Sr3Ti3Si4Ge2 (space group P-42m, tetragonal) by ML-PBEsol -> bulk resistivity at room temperature 57 μΩ-cm
Hf4NiGa (space group P4/mcc) by ML-r2SCAN -> bulk resistivity at room temperature 111 μΩ-cm
PbSc3Te6 (space group R-3) by ML-r2SCAN -> bulk resistivity at room temperature 83 μΩ-cm
Dy3Sb2 (space group P4/mbm, tetragonal) by ML-r2SCAN -> bulk resistivity at room temperature 85 μΩ-cm
La6Ir2O (space group P21/c) by ML-r2SCAN -> bulk resistivity at room temperature 294 μΩ-cm
LaHf4N6 (space group Cmcm, orthorhombic) by ML-r2SCAN -> bulk resistivity at room temperature 56 μΩ-cm
Sr2Au3In (space group Fmmm, orthorhombic) by ML-r2SCAN -> bulk resistivity at room temperature 33 μΩ-cm
Dy3Y3Cu2Te2S4 (space group P3m1, trigonal) by ML-r2SCAN -> bulk resistivity at room temperature 61 μΩ-cm
MgHf3Sc4C2 (space group R-3m, rhombohedral) by ML-PBEsol -> bulk resistivity at room temperature 63 μΩ-cm
Ga2BiTe (space group R-3m, rhombohedral) by ML-r2SCAN -> bulk resistivity at room temperature 24 μΩ-cm
CrB6W7C10 (space group P-1, triclinic) by ML-r2SCAN -> bulk resistivity at room temperature 32 μΩ-cm
Zr3Pd4Ge2 (space group Fd-3m, cubic) by ML-r2SCAN -> bulk resistivity at room temperature 163 μΩ-cm
Ta6Cu4Te4Pd3 (space group P-3m1) by ML-PBEsol with spin–orbit coupling -> bulk resistivity at room temperature 103 μΩ-cm
Ti4V (space group P-1) by ML-PBEsol with spin–orbit coupling -> bulk resistivity at room temperature 148 μΩ-cm
Sc6Ir4PtAu3 (space group Cm, monoclinic) by ML-r2SCAN -> bulk resistivity at room temperature 17 μΩ-cm
NiCo2 (space group Fd-3m, cubic) by ML-r2SCAN -> bulk resistivity at room temperature 2.9 μΩ-cm